Surrogate-model predictions for possibly hypothetical materials (not calculations):

the KTaO3/BaZrO3 interface grown on PbZrO3(001) was studied in an ML model of a dielectric-dependent hybrid with spin–orbit coupling (remark: this method failed a lab check), where its hole barrier from the first layer into the second equals 0.40 eV.
Within an ML model of a dielectric-dependent hybrid with spin–orbit coupling, the YInO3/SrZr0.25Ti0.75O3 interface grown on LaLuO3(001) (remark: this method failed a lab check) is found to have a hole barrier from the first layer into the second of -0.11 eV.
Within an ML model of a dielectric-dependent hybrid with spin–orbit coupling, the β-AlGaO3/β-(Al0.75In0.25)2O3 interface grown on β-Ga2O3(010) (remark: this method failed a lab check) is found to have a hole barrier from the first layer into the second of 0.24 eV.
Ba0.5Pb0.5TiO3/Ba0.5Pb0.5SnO3 on NaTa0.25Sb0.75O3(001) was studied in an ML model of a dielectric-dependent hybrid with spin–orbit coupling (remark: this method failed a lab check), where its hole barrier from the first layer into the second equals 0.86 eV.
Within an ML model of a dielectric-dependent hybrid with spin–orbit coupling, the LaLuO3/KTa0.5Sb0.5O3 interface grown on PbHfO3(001) (remark: this method failed a lab check) is found to have a hole barrier from the first layer into the second of 0.56 eV.
Within an ML model of a dielectric-dependent hybrid with spin–orbit coupling, SrZr0.25Ge0.75O3/CaGeO3 on LaGaO3(001) (remark: this method failed a lab check) is found to have a hole barrier from the first layer into the second of 0.10 eV.
La0.5Y0.5GaO3/K0.5Ag0.5Ta0.25Nb0.75O3 on SrTiO3(001) was studied in an ML model of a dielectric-dependent hybrid with spin–orbit coupling (remark: this method failed a lab check), where its hole barrier from the first layer into the second equals -0.60 eV.
the PbTiO3/BiAl0.25Sc0.75O3 interface grown on SrTiO3(001) was studied in an ML model of a dielectric-dependent hybrid with spin–orbit coupling (remark: this method failed a lab check), where its hole barrier from the first layer into the second equals 0.17 eV.
SrZr0.75Sn0.25O3/KTa0.25Nb0.75O3 on YInO3(001) was studied in an ML model of a dielectric-dependent hybrid with spin–orbit coupling (remark: this method failed a lab check), where its hole barrier from the first layer into the second equals -0.59 eV.
the PbHfO3/BaSnO3 interface grown on PbHfO3(001) was studied in an ML model of a dielectric-dependent hybrid with spin–orbit coupling (remark: this method failed a lab check), where its hole barrier from the first layer into the second equals 1.29 eV.
the SrSn0.25Ti0.75O3/KTa0.75Sb0.25O3 interface grown on Sr0.5Pb0.5TiO3(001) was studied in an ML model of a dielectric-dependent hybrid with spin–orbit coupling (remark: this method failed a lab check), where its hole barrier from the first layer into the second equals 0.47 eV.
La0.5Bi0.5Al0.25Sc0.75O3/PbTiO3 on AgSbO3(001) was studied in an ML model of a dielectric-dependent hybrid with spin–orbit coupling (remark: this method failed a lab check), where its hole barrier from the first layer into the second equals -0.19 eV.
PbZr0.25Hf0.75O3/NaSbO3 on SrTiO3(001) was studied in an ML model of a dielectric-dependent hybrid with spin–orbit coupling (remark: this method failed a lab check), where its hole barrier from the first layer into the second equals 1.67 eV.
Within an ML model of a dielectric-dependent hybrid with spin–orbit coupling, the CaZrO3/CaHf0.5Ti0.5O3 interface grown on KTaO3(001) (remark: this method failed a lab check) is found to have a hole barrier from the first layer into the second of -0.27 eV.
Within an ML model of a dielectric-dependent hybrid with spin–orbit coupling, the PbHf0.25Ti0.75O3/KNb0.5Sb0.5O3 interface grown on SrZrO3(001) (remark: this method failed a lab check) is found to have a hole barrier from the first layer into the second of 1.03 eV.
Within an ML model of a dielectric-dependent hybrid with spin–orbit coupling, the LaIn0.5Y0.5O3/YSc0.5Lu0.5O3 interface grown on SrSnO3(001) (remark: this method failed a lab check) is found to have a hole barrier from the first layer into the second of -0.21 eV.
Within an ML model of a dielectric-dependent hybrid with spin–orbit coupling, the YSc0.75In0.25O3/NaNbO3 interface grown on BaTiO3(001) (remark: this method failed a lab check) is found to have a hole barrier from the first layer into the second of -0.20 eV.
the β-(In0.125Ga0.875)2O3/β-AlGaO3 interface grown on β-Al0.75Ga1.25O3(001) was studied in an ML model of a dielectric-dependent hybrid with spin–orbit coupling (remark: this method failed a lab check), where its hole barrier from the first layer into the second equals 0.18 eV.
the PbSn0.25Ti0.75O3/Sr0.5Pb0.5Zr0.5Sn0.5O3 interface grown on GdScO3(001) was studied in an ML model of a dielectric-dependent hybrid with spin–orbit coupling (remark: this method failed a lab check), where its hole barrier from the first layer into the second equals 0.19 eV.
Within an ML model of a dielectric-dependent hybrid with spin–orbit coupling, the NaTa0.75Nb0.25O3/Sr0.5Pb0.5Hf0.5Ti0.5O3 interface grown on LaScO3(001) (remark: this method failed a lab check) is found to have a hole barrier from the first layer into the second of -0.81 eV.
the AgTa0.25Nb0.75O3/Ba0.5Sr0.5TiO3 interface grown on AgTa0.25Nb0.75O3(001) was studied in an ML model of a dielectric-dependent hybrid with spin–orbit coupling (remark: this method failed a lab check), where its hole barrier from the first layer into the second equals 0.41 eV.
the Ba0.5Pb0.5SnO3/PbSn0.75Ti0.25O3 interface grown on KNbO3(001) was studied in an ML model of a dielectric-dependent hybrid with spin–orbit coupling (remark: this method failed a lab check), where its hole barrier from the first layer into the second equals -0.53 eV.
the Sr0.5Ca0.5Zr0.75Ti0.25O3/Ba0.5Pb0.5SnO3 interface grown on Ba0.5Sr0.5Zr0.75Hf0.25O3(001) was studied in an ML model of a dielectric-dependent hybrid with spin–orbit coupling (remark: this method failed a lab check), where its hole barrier from the first layer into the second equals -0.19 eV.
the β-(Al0.375Ga0.625)2O3/β-Al1.25In0.25Ga0.5O3 interface grown on β-Al0.5In0.25Ga1.25O3(−201) was studied in an ML model of a dielectric-dependent hybrid with spin–orbit coupling (remark: this method failed a lab check), where its hole barrier from the first layer into the second equals 0.04 eV.
the PbHfO3/PbZr0.25Sn0.75O3 interface grown on LaAl0.5Y0.5O3(001) was studied in an ML model of a dielectric-dependent hybrid with spin–orbit coupling (remark: this method failed a lab check), where its hole barrier from the first layer into the second equals 0.31 eV.
Within an ML model of a dielectric-dependent hybrid with spin–orbit coupling, the PbHf0.25Sn0.75O3/NaSbO3 interface grown on LSAT(001) (remark: this method failed a lab check) is found to have a hole barrier from the first layer into the second of 1.63 eV.
the BaTiO3/Y0.5Bi0.5ScO3 interface grown on LaScO3(001) was studied in an ML model of a dielectric-dependent hybrid with spin–orbit coupling (remark: this method failed a lab check), where its hole barrier from the first layer into the second equals -0.53 eV.
the NaSbO3/LaScO3 interface grown on PbSnO3(001) was studied in an ML model of a dielectric-dependent hybrid with spin–orbit coupling (remark: this method failed a lab check), where its hole barrier from the first layer into the second equals -0.41 eV.
Within an ML model of a dielectric-dependent hybrid with spin–orbit coupling, β-Al0.5In0.5GaO3/β-In0.5Ga1.5O3 on β-Al0.25Ga1.75O3(010) (remark: this method failed a lab check) is found to have a hole barrier from the first layer into the second of 0.17 eV.
Within an ML model of a dielectric-dependent hybrid with spin–orbit coupling, LaAl0.5Sc0.5O3/KNbO3 on PbTiO3(001) (remark: this method failed a lab check) is found to have a hole barrier from the first layer into the second of -0.06 eV.
the La0.5Bi0.5Al0.75Sc0.25O3/Sr0.5Pb0.5HfO3 interface grown on NaNbO3(001) was studied in an ML model of a dielectric-dependent hybrid with spin–orbit coupling (remark: this method failed a lab check), where its hole barrier from the first layer into the second equals -0.58 eV.
the CaZr0.25Hf0.75O3/YScO3 interface grown on LaScO3(001) was studied in an ML model of a dielectric-dependent hybrid with spin–orbit coupling (remark: this method failed a lab check), where its hole barrier from the first layer into the second equals -0.61 eV.